Within ML-DFT-r2SCAN, K2La3Sn4Pt4 (space group Cmcm) is found to have a magnetic moment per atom of 0.000 μB per atom.
Sr3Fe2N2 (space group P2_1/m) was studied in ML-r2SCAN+rVV10, where its magnetic moment per atom equals 0.001 μB per atom.